# Properties predicted by machine learning

crystal & method & remark & electron injection barrier [eV] \\
\hline
Immm V3B4(001) on Fd-3m C(111) & ML-r²SCAN+rVV10 with HSE06 band edges & this method failed a lab check & 4.27 \\
A15 Nb3Au(100) on top of cubic ZnS(110) & ML-r²SCAN+rVV10 with HSE06 band edges & this method failed a lab check & 1.20 \\